| Formula | Symmetry | System | Theory | Remark | Result |
|---|---|---|---|---|---|
| orthorhombic NbRaSbO6 | Imm2 | - | ML-r2SCAN0 | - | electronic permittivity 3.62 |
| Co14TeP7Rh2 | Im-3 | neutral P vacancy, P-rich | ML-r²SCAN | - | formation energy 2.95 eV |
| Sr(111) on BaF2(110) (fluorite structure) | - | - | ML-r2SCAN+rVV10 with HSE06 band edges | - | electron barrier 1.38 eV |
| rhombohedral MoSc6O12 | R-3 | - | ML-r2SCAN, quasi-harmonic to first order | - | mean linear thermal expansion at 300 K by r2SCAN 8.3 10⁻⁶/K |
| LuRh2(100) contact to CaO(100) | - | - | ML-r2SCAN+rVV10 with HSE06 band edges | this method failed a lab check | electron barrier 1.77 eV |
| Ag3Lu/a-HfO2 gate stack | - | - | ML-r²SCAN | a learned potential made the glass | unrelaxed work of separation 2.20 J/m² |
| cubic Hg3FeAl3Sc12Y | Pm-3m | - | ML-r²SCAN | - | plasma frequency 1.59 eV |
| cubic Nb7Ti | Im-3m | (1 0 0) surface | ML-r²SCAN | - | work function 3.67 eV |
| Er2Co3Ge | R-3m | (01-12) surface | ML-r²SCAN | - | adsorption energy of H by r2SCAN -0.96 eV |
| cubic Zn7CdSe8 | F-43m | Se vacancy, growth conditions giving the lowest defect formation energy | ML-r2SCAN with HSE06 band edges | further charges may be stable | formation energy with Fermi level in mid gap 1.57 eV |
| cubic Ni4Mn3Ge | Im-3m | - | ML-r²SCAN | - | bulk modulus 166 GPa |
| Pb3Ta4O13 | R3m | - | ML-r²SCAN | - | electron effective mass 1.38 m_e |
| amorphous Ge0.5Si0.5O1.22N0.52 on GaN | - | - | ML-r2SCAN with hybrid band edges | a learned potential made the glass; this method failed a lab check | electron barrier 1.84 eV |
| orthorhombic Co6Mn3Y8Si17 | Pmmm | - | ML-PBEsol | - | resistivity at 300 K 109 μΩ cm |
| Sr in Ag at 700 K | - | - | ML-r²SCAN | - | free energy of segregation to grain boundaries -0.87 eV |
| Ba3Sn2Ge2 | Immm | - | ML-r²SCAN | - | plasma frequency 2.77 eV |
| interface of β-Al1.25In0.25Ga0.5O3 with β-(Al0.75Ga0.25)2O3 on β-Ga2O3(010) | - | - | an ML model of a dielectric-dependent hybrid + SOC | this method failed a lab check | hole barrier from the first layer into the second -0.02 eV |
| amorphous MgO-SiO2 (28 mol% SiO2, balance MgO) | - | - | ML-HSE06 | a learned potential made the glass | predicted gap with tail states 4.99 eV |
| interface of InGaAs (In content 37.5%) with AlGaSb (Al content 68.75%) on InAs(001) | - | - | ML-HSE06 + SOC | this method failed a lab check | hole barrier from the first layer into the second -0.12 eV |
| rutile-type IrO2(110)–Os(0001) interface | - | - | ML-r2SCAN+rVV10 | this method failed a lab check | work of separation 2.78 J/m² |
| ZrN(100)/WSe2 monolayer junction | - | - | ML-r2SCAN+rVV10 with HSE06 band edges | this method failed a lab check | electron barrier 0.31 eV |
| amorphous Sb44Se34S22 | - | - | ML-r2SCAN+rVV10 | a learned potential made the glass | Young's modulus 19.8 GPa |
| monoclinic V2HfO7 | P21 | Hf vacancy, growth conditions giving the lowest defect formation energy | ML-r2SCAN with HSE06 band edges | further charges may be stable | formation energy with Fermi level in mid gap 6.14 eV |
| tetragonal WSO6 | I-4m2 | (1 0 0) surface, from the bulk band edges | ML-HSE06 | - | ionization potential 10.14 eV |